Predictions of a model fitted to DFT for real and hypothetical materials

Crystal; Symmetry; Case; Theory; Remark; Result
Cu3PSe2S2; Pmn21; substitutional carbon on the phosphorus site (CP); an ML model of the study of a defect (r2SCAN, against HSE06's band edges); further charges may be stable; mid-gap defect formation energy in the most favourable chemical-potential limit 1.42 eV
MgSiAsP; Cc; substitutional germanium on the phosphorus site (GeP); an ML model of the study of a defect (r2SCAN, against HSE06's band edges); further charges may be stable; mid-gap defect formation energy in the most favourable chemical-potential limit 1.46 eV
GaS; R-3m; substitutional arsenic on the sulfur site (AsS), in the growth that favours it most; ML-r2SCAN+rVV10 with HSE06 band edges; further charges may be stable; energy of defect formation with the Fermi level at the gap centre 0.63 eV
Sr3P14; P21/c; substitutional magnesium on the phosphorus site (MgP), in the growth that favours it most; ML-r2SCAN with HSE06 band edges; further charges may be stable; energy of defect formation with the Fermi level at the gap centre 1.90 eV
TlCu4PS4; P21; P vacancy, in the growth that favours it most; ML-r2SCAN with HSE06 band edges; further charges may be stable; energy of defect formation with the Fermi level at the gap centre 1.61 eV
C(TeO3)2; P21/c; carbon-on-tellurium antisite defect (CTe), in the growth that favours it most; ML-r2SCAN with HSE06 band edges; further charges may be stable; energy of defect formation with the Fermi level at the gap centre 2.67 eV
V4Ag4S9; Pnma; silver vacancy (Vac_Ag), in the growth that favours it most; ML-r2SCAN with HSE06 band edges; further charges may be stable; energy of defect formation with the Fermi level at the gap centre 0.11 eV
ZnIn2TeSe3; P1; substitutional arsenic on the selenium site (AsSe), in the growth that favours it most; ML-r2SCAN+rVV10 with HSE06 band edges; further charges may be stable; energy of defect formation with the Fermi level at the gap centre 0.88 eV
MgHgZn2S4; I-42m; Cu on Zn's site, in the growth that favours it most; ML-r2SCAN+rVV10 with HSE06 band edges; further charges may be stable; energy of defect formation with the Fermi level at the gap centre 0.39 eV
BaAs2; Pc; substitutional tin on the arsenic site (SnAs), in the growth that favours it most; ML-r2SCAN+rVV10 with HSE06 band edges; further charges may be stable; energy of defect formation with the Fermi level at the gap centre 1.10 eV
CuAlO2; P63/mmc; substitutional magnesium on the aluminum site (MgAl), in the growth that favours it most; ML-r2SCAN with HSE06 band edges; further charges may be stable; energy of defect formation with the Fermi level at the gap centre -0.44 eV
Zn3BeO4; Pmn21; substitutional gadolinium on the zinc site (GdZn), in the growth that favours it most; ML-r2SCAN with HSE06 band edges; further charges may be stable; energy of defect formation with the Fermi level at the gap centre 0.05 eV
CaAl2O4; P21/c; Mg on Al's site; an ML model of the study of a defect (r2SCAN, against HSE06's band edges, with one trapped carrier's self-interaction removed); further charges may be stable; mid-gap defect formation energy in the most favourable chemical-potential limit 1.03 eV
As2Se3; P21/c; substitutional cadmium on the arsenic site (CdAs); an ML model of the study of a defect (r2SCAN+rVV10, against HSE06's band edges, with one trapped carrier's self-interaction removed); further charges may be stable; mid-gap defect formation energy in the most favourable chemical-potential limit 0.87 eV
MgZnTeSe; R3m; substitutional ruthenium on the zinc site (RuZn), in the growth that favours it most; ML-r2SCAN+rVV10 with HSE06 band edges; further charges may be stable; energy of defect formation with the Fermi level at the gap centre 2.03 eV
KNa2PS4; P-421c; potassium vacancy (VK), in the growth that favours it most; ML-r2SCAN with HSE06 band edges; further charges may be stable; energy of defect formation with the Fermi level at the gap centre -0.24 eV